Pt in Fm-3m, dilute Cr solute | ML-DFT (r2SCAN) | enthalpy of solution from the pure element -1.5 eV
Zr in P6₃/mmc, dilute Ge impurity | ML-DFT (r2SCAN) | enthalpy of solution from the pure element -1.1 eV
Hf in P6/mmm, dilute V impurity | ML-DFT (r2SCAN) | enthalpy of solution from the pure element 0.6 eV
fcc Zn, dilute H impurity | ML-DFT (r2SCAN) | enthalpy of solution from the pure element 0.8 eV
body-centered cubic Mo, dilute Ti impurity | ML-DFT (r2SCAN) | enthalpy of solution from the pure element -1.0 eV
Au in Fm3̄m, dilute Ba impurity | ML-DFT (r2SCAN) | enthalpy of solution from the pure element -0.3 eV
Cu in Fm3̄m, dilute Sn impurity | ML-DFT (r2SCAN) | enthalpy of solution from the pure element 0.5 eV